A machine-learned model estimated all of the following values to approximate the stated functional; they are not calculations or measurements. Some random noise has been added.

For a defect pair of a P atom occupying a Se lattice site and Sc at an interstitial site in 2H-WSe2, the pair binding energy (neutral pair from neutral constituents, energy released on pairing) expected from ML-HSE06 hybrid DFT is about 2.27 eV.
The ML-HSE06 hybrid DFT number for the binding energy (positive if they attract) (between neutral defects) of the S-Pt pair (S_Sb–Pt_i) in zinc blende gallium antimonide is 0.55 eV.
Note on Cu on In's site next to interstitial Ni in zinc-blende InP (F-43m): binding energy of the complex (neutral pair from neutral constituents, positive = bound) with ML-HSE06 hybrid DFT is about 1.7 eV.
According to ML-r²SCAN+rVV10, the film-substrate work of separation (including relaxation, with the impurity remaining on the surface where it is more stable) for the interface between silver (111) and delafossite-structured PtCoO₂ (011̄2) containing O at an areal density of 4.6 nm^-2 (remark: this method has passed no lab check, and failed one on pairs that react) equals 2.1 J m⁻².
The ML-HSE06 hybrid DFT data give the binding energy of the complex (positive if bound) for neutral defects for the complex formed by C in an interstitial position and Si incorporated on the O sublattice in Cu₂O (Pn3̄m) as 1.0 eV.
The ML-r2SCAN meta-GGA work of separation (relaxed, with the impurity staying on whichever surface gives the lower energy) for a film of indium (101) on molybdenum disilicide-structured tungsten disilicide (001) with an amount of Cl equivalent to 0.33 ML at the interface (remark: not checked against measurements) is 0.54 J m⁻².
If ML-HSE06 hybrid DFT is used for a vacancy whose nearest neighbours include two C in diamond-cubic germanium (Fd-3m, cubic) with one Ag atom in an interstitial position attached (remark: all defects neutral), the resulting binding energy of the added interstitial is 4.07 eV.
The ML-HSE06 hybrid DFT binding energy for neutral defects (positive means attraction) for Ca on Si's site next to Se on O's site in ZrSiO4 (I41/amd) is 3.5 eV.
Estimated segregation energy (energy change on moving the dopant from inside the semiconductor to its most stable interface site) for substitutional In on the Si site at the interface of trimolybdenum silicide on silicon (111) (remark: an idealized interface) (ML-r2SCAN meta-GGA): about -0.6 eV.
With ML-r2SCAN meta-GGA, the film-substrate work of separation (including relaxation, with the impurity remaining on the surface where it is more stable) for the gold (111)/rhombohedral trifluoride-structured aluminum fluoride (112̄0) boundary decorated with Cl at 11.6 atoms per nm² (remark: not checked against measurements) is about 0.23 J m⁻².
Using ML-r2SCAN meta-GGA, we find that the relaxed work of separation (impurity left on the energetically preferred surface) for zirconium (0001)/Ti-terminated aluminium diboride-structured titanium diboride (0001) with 6.8 atoms/nm² of Cr between film and substrate (remark: not checked against measurements) is 4.13 J m⁻².
In the ML-HSE06 hybrid DFT description of a Nb_{i}-Co_{Si} pair in zinc-blende SiGe (ordered alloy structure), the E_bind for neutral defects (energy cost of separating the pair) is 2.5 eV.
For C on O's site next to interstitial Na in monoclinic ZrO2 (P21/c), we find the ML-HSE06 hybrid DFT Eb (neutral pair from neutral constituents, positive means attraction) to be 2.9 eV.
Turning to Fe on Ge's site next to interstitial Mn in zinc-blende SiGe (F-43m, an ordered alloy), the ML-HSE06 hybrid DFT binding energy (positive if they attract) (between neutral defects) amounts to 2.2 eV.
Turning to a pair of adjacent defects in single-layer molybdenum disulfide comprising the Na adatom and an added Ru atom on top of the layer, the ML-HSE06 hybrid DFT pairing energy (isolated neutral defects minus neutral pair, positive if bound) amounts to about 1.6 eV.
The binding energy Eb (> 0 is attractive) for neutral defects that ML-HSE06 hybrid DFT assigns to Cl on O's site next to Sb on O's site in ceria (CeO2) (Fm-3m) is 1.57 eV.
Estimated total binding energy (energy released on assembling the neutral cluster from isolated neutral defects) for the Be2P2V complex in diamond cubic Si (Fd-3m) (ML-HSE06 hybrid DFT): 6.8 eV.
For a system consisting of a film of ruthenium aluminide (110) on rutile-structured iridium oxide (110) with 1.0e15 atoms/cm² of H at the interface (remark: this method has passed no lab check, and failed one on pairs that react), the ML-r²SCAN+rVV10 relaxed interfacial work of separation is 1.4 J m⁻².
